ML estimates for materials that may not exist (not calculations):

Calculations on Mg4TiN4 (P-1) with ML-r2SCAN (remark: without LO-TO splitting) yield a highest optical phonon frequency at Γ of 781 cm-1.
Calculations on a (0001) slab of silver niobium oxide (R3̄) with ML-r2SCAN+rVV10 yield an E_vac − E_VBM of 5.56 eV.
Calculations on a pair of Cu_Ir and Ir_Cu antisite defects in IrCu (P6₃/mmc) (charge: 0) with ML-r2SCAN yield an antisite pair formation energy (nearby sites) of 0.20 eV.
With ML-r2SCAN, we obtain for the TaPd₂/InP(001) metal-semiconductor junction an interfacial energy γ of 0.37 J/m^2.
Calculations on In₀.₂₅Ga₀.₇₅As₀.₆₂₅Sb₀.₃₇₅/AlSb₀.₇₅As₀.₂₅, strained to AlAs₀.₃₁₂₅Sb₀.₆₈₇₅ (001) with ML-HSE06+SOC (remark: this method failed a lab check) yield a barrier height for electrons going from In₀.₂₅Ga₀.₇₅As₀.₆₂₅Sb₀.₃₇₅ to AlAs₀.₂₅Sb₀.₇₅ of 0.84 eV.
With ML-r2SCAN+U, we obtain for Li₆Cr₂O₇ (P1̄) a conduction-band effective mass of 10.6 m_e.
Calculations on BaNb₂N₄ (Cc) with ML-HSE06 yield a formation energy from the elements of -1.01 eV atom⁻¹.
Calculations on lithium beryllium phosphate (Pnma) with ML-r2SCAN+U and HSE06 yield a static dielectric constant ε_0 of 6.6.